Q: What does ML-r2SCAN+U give for NiCr2O7 (space group P-1)?
A: The estimated energy band gap is 2.26 eV.

Task: estimate the ML-DFT (PBEsol) result for cubic Ni6GeAsPdAu (space group Pm-3m).
Answer: estimated energy band gap 0.00 eV